Machine-learning estimates, not calculations

α-Pt2Si(101) on a bcc Li(110) substrate was studied in ML-estimated r2SCAN+rVV10, where its work of interfacial separation equals 2.73 J/m2.

cubic MgPd(110) on a cubic TaN(100) substrate was studied in ML-estimated r2SCAN+rVV10, where its work of interfacial separation equals 1.96 J/m2.

Pt(111) deposited on corundum-structured In2O3(01−12) was studied in ML-estimated r2SCAN+rVV10 (remark: this method failed a lab check: a work of adhesion's change between two substrates), where its work of separation (WoS) equals 1.76 J/m2.

cubic YIr2(100) on a cubic ZrMo2(110) substrate was studied in ML-estimated r2SCAN+rVV10, where its work of interfacial separation equals 4.45 J/m2.

hexagonal LiPd(10-10) on an α-GaGeTe(0001) substrate was studied in ML-estimated r2SCAN+rVV10 (remark: this method failed a lab check: work of separation), where its work of interfacial separation equals 1.21 J/m2.

hexagonal Ti2InN(0001) on a loellingite FeAs2(001) substrate was studied in ML-estimated r2SCAN+rVV10 (remark: this method failed a lab check: work of separation), where its work of interfacial separation equals 4.61 J/m2.

Within ML-estimated r2SCAN+rVV10, tetragonal NbTe4(110) on a C15 ScNi2(110) substrate is found to have a work of interfacial separation of 2.62 J/m2.

orthorhombic Ru2Si(001) on a cubic TaN(100) substrate was studied in ML-estimated r2SCAN+rVV10, where its work of interfacial separation equals 3.42 J/m2.

Zr(0001) on Ta2C(01−11) (anti-CdI2 structure) was studied in ML-estimated r2SCAN+rVV10 (remark: this method has passed no lab check, and failed one on pairs that react), where its work of separation (WoS) equals 4.16 J/m2.

orthorhombic Zr2Se(010) on a hexagonal LiPd(0001) substrate was studied in ML-estimated r2SCAN+rVV10, where its work of interfacial separation equals 3.02 J/m2.

I41/amd Mo2N(101) on I-43m Pd16S7(110) was studied in ML-estimated r2SCAN+rVV10, where its work of interfacial separation equals 4.58 J/m2.

L10 NbIr(110) on an orthorhombic RuB2(110) substrate was studied in ML-estimated r2SCAN+rVV10, where its work of interfacial separation equals 4.86 J/m2.

hexagonal VB2(10-11) on a cubic K2O(111) substrate was studied in ML-estimated r2SCAN+rVV10 (remark: this method failed a lab check: work of separation), where its work of interfacial separation equals 0.68 J/m2.

Within ML-estimated r2SCAN+rVV10, orthorhombic SrGa2Te4(010) on a fluorite-type HgF2(111) substrate is found to have a work of interfacial separation of 1 J/m2.

trigonal MgCl2(0001) on a rhombohedral RhF3(0001) substrate was studied in ML-estimated r2SCAN+rVV10, where its work of interfacial separation equals 0.29 J/m2.

Within ML-estimated r2SCAN+rVV10, cubic ZrRh3(111) on a cubic ScPt3(111) substrate is found to have a work of interfacial separation of 4.94 J/m2.